Br3 Ca8 Ge6 I1 V2 [P-42m], (201) facet; ML-RPBE; Cl adsorption energy (RPBE): -2.0 eV
Fe1 Nb1 O4 [Cmmm], (113) facet; an ML model of the study of adsorption in HSE06+D4 (starting from r2SCAN's structures); HSE06+D4 adsorption energy of hydrogen: -0.7 eV
B2 Ru1 [Pmmn], (100) facet; ML-RPBE; O adsorption energy (RPBE): -0.5 eV
Au8 Mg9 Pt1 Sn5 Y4 [I-4m2], (101) facet; ML-RPBE; H adsorption energy (RPBE): -0.3 eV
Cs1 I7 [Cmcm], (110) facet; ML-RPBE; RPBE adsorption energy of OOH: 4.6 eV
Ag2 Rb2 Rh5 Se10 [I-42m], (101) facet; ML-r2SCAN; r2SCAN-calculated adsorption energy E_ads for CO: -1.9 eV
B1 Eu1 N2 [R-3c], (0001) facet; an ML model of the study of adsorption in HSE06+D4 (starting from r2SCAN's structures); OH adsorption energy (HSE06+D4): -0.1 eV
Bi2 Ru4 Te4 Zn1 [P3m1], (11-20) facet; ML-RPBE; RPBE adsorption energy of OH: -0.1 eV
Bi1 O2 Rb1 [Ibam], (010) facet; an ML model of the study of adsorption in HSE06 (starting from r2SCAN+rVV10's structures); adsorption energy E_ads of CO calculated with the HSE06 hybrid functional: -0.2 eV
Cs1 Hg1 Te1 [C2/m], (20-1) facet; an ML model of the study of adsorption in HSE06+D4 (starting from r2SCAN+rVV10's structures); HSE06+D4 adsorption energy of sulfur: 0.1 eV
N2 Sc1 Ti1 [P4/nmm], (114) facet; ML-RPBE; N adsorption energy (RPBE): 1.2 eV
Bi16 S15 Te5 [R-3], (0001) facet; an ML model of the study of adsorption in HSE06 (starting from r2SCAN's structures); DFT-HSE06 adsorption energy of atomic sulfur: 0.6 eV
Ge2CrPd [P4/mmm], (102) surface; ML-RPBE; H adsorption energy (RPBE): 0.1 eV
Ca1 O3 Sc1 [R3], (01-15) facet; an ML model of the study of adsorption in HSE06 (starting from r2SCAN's structures); adsorption energy E_ads of NH3 calculated with the HSE06 hybrid functional: -1.5 eV
La7Ge14Ir18Ru5 [Cm], (010) surface; ML-RPBE; H adsorption energy (RPBE): -0.8 eV
La6 Sb1 Si2 Te3 [C2/m], (001) facet; an ML model of the study of adsorption in HSE06+D4 (starting from r2SCAN's structures); HSE06+D4 adsorption energy of fluorine: -2.6 eV
Au12 Pd1 Zn13 [P-3], (11-20) facet; ML-r2SCAN; meta-GGA (r2SCAN) adsorption energy for *Cl: -1.1 eV
Ca2Ce3TaAsO13 [Amm2], (100) surface; an ML model of the study of adsorption in HSE06+D4 (starting from r2SCAN's structures); NH3 adsorption energy (HSE06+D4): -1.4 eV
Ga1 In1 Rh1 [Pnma], (103) facet; an ML model of the study of adsorption in HSE06 (starting from r2SCAN's structures); adsorption energy E_ads of OH calculated with the HSE06 hybrid functional: -0.2 eV
Dy2CoH4 [Ibam], (110) surface; an ML model of the study of adsorption in HSE06+D4 (starting from r2SCAN's structures); HSE06+D4 adsorption energy of hydrogen: -0.7 eV
NbPbGe [Cmcm], (001) surface; ML-RPBE; N adsorption energy (RPBE): 0.5 eV
Mn1 W7 [Im-3m], (110) facet; ML-RPBE; H adsorption energy (RPBE): -0.7 eV
Cr1 Mg3 Pt12 [P4/mmm], (102) facet; an ML model of the study of adsorption in HSE06+D4 (starting from r2SCAN's structures); HSE06+D4 adsorption energy of nitrogen: -0.3 eV
Ga2 Pt9 Y1 [P4/mmm], (113) facet; ML-RPBE; RPBE adsorption energy of OH: -0.1 eV
C2 Hf3 Zr1 [R-3m], (11-23) facet; ML-r2SCAN; meta-GGA (r2SCAN) adsorption energy for *O: -3.8 eV
La6Al6Ge6Pd5 [C2/m], (010) surface; an ML model of the study of adsorption in HSE06+D4 (starting from r2SCAN's structures); HSE06+D4 adsorption energy of oxygen: -2.3 eV
Cd1 Co3 N1 [Pm-3m], (100) facet; ML-r2SCAN; r2SCAN-calculated adsorption energy E_ads for NH3: -1.0 eV
Ge1 Nb1 Pd1 [Pnma], (210) facet; an ML model of the study of adsorption in HSE06+D4 (starting from r2SCAN's structures); CO adsorption energy (HSE06+D4): -1.6 eV
ScTa2C3 [Immm], (010) surface; ML-RPBE; H adsorption energy (RPBE): -0.2 eV
B2 Cd1 O6 Zr1 [R-3], (01-12) facet; ML-RPBE; N adsorption energy (RPBE): 3.0 eV
Cl1 Ge2 La3 [Cmcm], (111) facet; ML-r2SCAN; meta-GGA (r2SCAN) adsorption energy for *H: -0.5 eV
Ga1 La1 O4 Sr1 [I4mm], (103) facet; ML-r2SCAN; r2SCAN-calculated adsorption energy E_ads for CH3: 0.7 eV